Estimates for ideal, clean interfaces

Q: What does ML-r2SCAN+rVV10 give for a film of antimony(0001) on yttrium disilicate (110) (thortveitite type) (remark: this method failed a lab check: a work of adhesion's change between two substrates)?
A: The work of separation is 0.32 J/m².

Task: estimate the ML-r2SCAN+rVV10 result for R-3m Cs2O(0001) on I4/mmm Sr4P2O(101).
Answer: work of separation 0.41 J/m²

Q: What does ML-r2SCAN+rVV10 give for AlB2-type yttrium disilicide (10-10) on tin dioxide (110) (remark: this method failed a lab check: work of separation)?
A: The work of separation is 1.35 J/m².

Task: estimate the ML-r2SCAN+rVV10 result for YRh2(100) on yttrium phosphide (100).
Answer: work of separation 2.14 J/m²

Task: estimate the ML-r2SCAN+rVV10 result for scandium trialuminide (111) on barium bromide (001) (remark: this method failed a lab check: work of separation).
Answer: work of separation 0.52 J/m²

Task: estimate the ML-r2SCAN+rVV10 result for Ti3InN(111) on Ti2AlN(0001).
Answer: work of separation 4.99 J/m²

Q: What does ML-r2SCAN+rVV10 give for Fm-3m Cu(100) on Fm-3m Co2MnSn(100)?
A: The work of separation is 3.42 J/m².

Q: What does ML-r2SCAN+rVV10 give for tungsten disilicide (110) on manganese antimonide (10-11)?
A: The work of separation is 2.52 J/m².

Task: estimate the ML-r2SCAN+rVV10 result for zirconium dihydride (101) on HoHg(111).
Answer: work of separation 1.95 J/m²

Q: What does ML-r2SCAN+rVV10 give for a film of lithium(110) on Pt-terminated PtCoO2(0001) (delafossite type) (remark: this method has passed no lab check, and failed one on pairs that react)?
A: The work of separation is 3.75 J/m².

Task: estimate the ML-r2SCAN+rVV10 result for Y3TaO7(110) on beryllium selenide (111)A.
Answer: work of separation 1.89 J/m²

Q: What does ML-r2SCAN+rVV10 give for nickel monoaluminide (110) on Nb3Se4(10-10)?
A: The work of separation is 1.42 J/m².

Q: What does ML-r2SCAN+rVV10 give for Ba3SnO(110) on gadolinium oxide (110) (remark: this method failed a lab check: work of separation)?
A: The work of separation is 1.27 J/m².

Task: estimate the ML-r2SCAN+rVV10 result for PtCoO2(0001) on nickel monoboride (111).
Answer: work of separation 5.36 J/m²

Q: What does ML-r2SCAN+rVV10 give for barium calcium tungstate (110) on AgLaOS(102)?
A: The work of separation is 1.13 J/m².

Task: estimate the ML-r2SCAN+rVV10 result for InGaN2(010) [wurtzite (10-10)] on lithium fluoride (100).
Answer: work of separation 0.74 J/m²

Q: What does ML-r2SCAN+rVV10 give for platinum manganese (101) on magnesium(0001)?
A: The work of separation is 2.54 J/m².

Q: What does ML-r2SCAN+rVV10 give for titanium disulfide (0001) on indium arsenide (110)?
A: The work of separation is 0.36 J/m².

Task: estimate the ML-r2SCAN+rVV10 result for LaRh2(111) on hafnium triselenide (001) (remark: this method failed a lab check: work of separation).
Answer: work of separation 1.89 J/m²

Q: What does ML-r2SCAN+rVV10 give for LaRu2(111) on scandium arsenide (100)?
A: The work of separation is 1.66 J/m².

Task: estimate the ML-r2SCAN+rVV10 result for thallium(10-10) on gold(100).
Answer: work of separation 1.72 J/m²

Task: estimate the ML-r2SCAN+rVV10 result for rhombohedral lanthanum aluminate (11-20) on Sr3BiN(110).
Answer: work of separation 1.02 J/m²

Task: estimate the ML-r2SCAN+rVV10 result for titanium monoboride (001) on Cu2HgSiTe4(103) (remark: this method failed a lab check: work of separation).
Answer: work of separation 2.42 J/m²

Task: estimate the ML-r2SCAN+rVV10 result for a film of beryllium(0001) on Ta-terminated tantalum nitride (0001) (tungsten carbide structure) (remark: this method has passed no lab check, and failed one on pairs that react).
Answer: work of separation 5 J/m²